Estimates, from a fitted model

For each compound: ML-estimated elastic stiffness constant C33 [GPa]; ML-estimated bulk modulus K [gigapascals]; ML-estimated volume per atom [Å³]; ML-estimated indentation hardness [GPa]; ML-estimated fusion temperature [K]
Dy2Fe3I15Rb3 is 20.2 12.7 40.9 0.80 810
Li3Se3Y is 78 40.7 21.2 2.07 1400
lithium rubidium molybdate is 37.8 23.9 17.79 2.12 1000
LiO4RbSe is 51 25.7 16.65 1.73 910
ClISr (P4/nmm) is 41.1 30.6 32.0 0.57 980
In9Si2B3O22 is 229 147 11.57 8.3 1700
Ir4Ni is 510 314 13.60 2.65 2100
Ca0.1Y0.9 is 62 37.5 34.0 0.65 1400